## NaLuCoNi3O8 in R3, No. 146
ML-r2SCAN+U results
CBM effective mass: 1.8 mₑ

## Te19H13Cl2NO2P in P-1, No. 2
ML-r2SCAN+rVV10 results
CBM effective mass: 1.0 mₑ